Surrogate-model predictions

ML-estimated HSE06 gives a Ge atom occupying a C lattice site complexed with a Co atom occupying a Si lattice site (GeC–CoSi) in 4H-silicon carbide (remark: shallow levels aren't counted) a transition level above valence band (0/-1) of 1.4 eV.